Estimates for ideal, clean interfaces

Compound & Functional & Remark & Work of separation [J m⁻²] \\
\hline
cubic SrTl(100)/tetragonal IrO2(110) junction & ML-estimated r2SCAN+rVV10 & - & 3.41 \\
monoclinic Cu6Sn5(100)/rhombohedral RbLuO2(10-14) junction & ML-estimated r2SCAN+rVV10 & this method failed a lab check: work of separation & 0.79 \\
cubic Cs2GeF6(110)/cubic KCl(110) junction & ML-estimated r2SCAN+rVV10 & - & 0.38 \\
cubic TbMg(100)/tetragonal ZnSiAs2(100) junction & ML-estimated r2SCAN+rVV10 & this method failed a lab check: work of separation & 2.48 \\
Al-ended LiAlO2(101) with a Sc(0001) overlayer & ML-estimated r2SCAN+rVV10 & this method failed a lab check: a work of adhesion's change between two substrates & 2.55 \\
tetragonal HfO2(100)/orthorhombic BaPbO3(001) junction & ML-estimated r2SCAN+rVV10 & - & 2.13 \\
hexagonal Ti(0001)/cubic Mo(110) junction & ML-estimated r2SCAN+rVV10 & - & 5.53 \\
hexagonal MoP(10-10)/cubic TbNiSb(100) junction & ML-estimated r2SCAN+rVV10 & this method failed a lab check: work of separation & 2.47 \\